Values estimated by a neural network for real and hypothetical materials (not first-principles results):

ML-r2SCAN+rVV10 run on amorphous La52Ta26Al22 oxide (remark: a learned potential made the glass) finished: elastic modulus (E) = 91 GPa